{"formula": "Au", "case": "isolated Sc solute atom", "xc": "ML-DFT (r2SCAN)", "solution energy referenced to the solute's elemental chemical potential [eV]": -2.52}
{"formula": "rhombohedral Sb", "sg": "R-3m", "case": "isolated Ru solute atom", "xc": "ML-r²SCAN+rVV10", "solution energy referenced to the solute's elemental chemical potential [eV]": 1.32}